# Output of a DFT surrogate for materials that may not exist (not simulated directly)

ML-r2SCAN run on Ti6IrAl [Amm2] finished: resistivity at 300 K = 133 μΩ cm
ML-r2SCAN run on Ta2N3 [Cmcm] finished: resistivity at 300 K = 98 μΩ cm
ML-r2SCAN run on ScAg2Ca [Fm-3m] finished: resistivity at 300 K = 17.2 μΩ cm
ML-r2SCAN run on LaAu4Ga3 [P4/mmm] finished: resistivity at 300 K = 31.2 μΩ cm